Estimates from a network trained on simulations for real and hypothetical materials (not first-principles results):

hexagonal ErCoSn (space group P6̄2m), (202̄1)-oriented surface; ML-r2SCAN; specific surface energy 1.33 J/m²
a-SiO₂ covered by crystalline Mo₃HfC₄; ML-r2SCAN (remark: a learned potential made the glass); unrelaxed work of separation 0.79 J/m²
tetragonal Ti₁₉Ge₁₂ (space group I4̄m2); ML-r2SCAN, quasi-harmonic to first order; r2SCAN-calculated average linear thermal expansivity at T = 300 K 9.0 ppm/°C
AlV2PO9 (space group Pnnm); ML-r2SCAN (remark: without LO-TO splitting); highest-frequency Γ mode without LO–TO splitting 1173 cm^-1
triclinic Rb₂Ca₂UWO₉ (space group P1̄); ML-r2SCAN; average linear thermal expansion coefficient at 300 K 12.2 ppm/°C
β-Al₀.₂₅In₀.₂₅Ga₁.₅O₃/β-In₀.₅Al₀.₅GaO₃ heterojunction, pseudomorphic on β-Al₀.₅Ga₁.₅O₃(2̄01); an ML model of a dielectric-dependent hybrid+SOC (remark: this method failed a lab check); conduction-band edge of the second layer above that of the first layer -0.04 eV
BaTiO3 (space group I4/m), Ti vacancy, in the growth that favours it most; ML-r2SCAN with HSE06 band edges (remark: further charges may be stable); formation energy (E_F = E_g/2) 2.64 eV
Dy2MgCrO6 (space group Cc); ML-r2SCAN+U (remark: 4f levels left out); estimated energy gap 0.86 eV
non-crystalline 44.9Ta₂O₅–46.4SiO₂–8.7SrO (mol%); ML-r2SCAN+rVV10 (remark: a learned potential made the glass); E 77 GPa
interface between Pt(111) and A-type sesquioxide-type La₂O₃(0001); ML-r2SCAN+rVV10 with HSE06 band edges; n-type SBH 3.19 eV
Nd6Hf3Si2Pt3O17F16 (space group P-1), F on O's site, in the growth that favours it most; ML-r2SCAN with HSE06 band edges (remark: further charges may be stable); formation energy (E_F = E_g/2) 1.11 eV
tetragonal YScP₂ (space group P4/mmm), (101)-oriented surface; ML-RPBE; OH adsorption energy using the revised PBE functional of Hammer, Hansen and Nørskov -0.67 eV
cubic Sb (space group Fm3̄m), isolated Zn impurity; ML-r2SCAN; solution energy relative to the elemental solute 0.25 eV
non-crystalline Ge₄₃Sn₁₈Se₁₈S₂₁; ML-r2SCAN+D3 (remark: a learned potential made the glass); estimated band gap (tail states excluded) 1.37 eV
tetragonal Zn₃Fe₄Co₃Rh₆ (space group I4/mmm); ML-r2SCAN; estimated energy gap 0.00 eV
hexagonal Ba₇In₁₂Te₂₂Se₃ (space group P6₃mc); ML-r2SCAN+rVV10 and PBEsol+U; high-frequency relative permittivity 8.5
YAg contact on 4H-SiC(0001); ML-r2SCAN; interfacial energy 1.28 J/m²
non-crystalline La₀.₅₂Al₀.₄₈O₁.₂₀₆N₀.₁₉₆; ML-r2SCAN with HSE06's shift (remark: a learned potential made the glass; this method failed a lab check); estimated optical band gap E_g from the Tauc plot 4.17 eV
P63mc GaN(10-10) on P-3m1 HfSe2(0001); ML-r2SCAN+rVV10 with HSE06 band edges; valence-band edge of the film above that of the substrate -0.44 eV
GaAs0.5Sb0.5/GaAs0.625Sb0.375 on GaAs(110); ML-HSE06+SOC (remark: this method failed a lab check); conduction-band edge of the second layer above that of the first layer 0.04 eV
tetragonal Li₂NiHfO₄ (space group I4̄2m), (101)-oriented surface, from the bulk band edges; ML-r2SCAN; E_vac − E_VBM 4.78 eV
rhombohedral Ru₂MnFe₁₆ (space group R3m), neutral iron vacancy, Fe-rich; ML-r2SCAN; E_f 1.45 eV
a-Al₂O₃ covered by crystalline WAlC₂; ML-r2SCAN (remark: a learned potential made the glass); unrelaxed work of separation 1.53 J/m²
Sr₀.₅Pb₀.₅Zr₀.₇₅Ti₀.₂₅O₃/SrSnO₃ heterojunction, pseudomorphic on BaSn₀.₅Ti₀.₅O₃(001); an ML model of a dielectric-dependent hybrid+SOC (remark: this method failed a lab check); valence-band edge of the first layer above that of the second layer 1.51 eV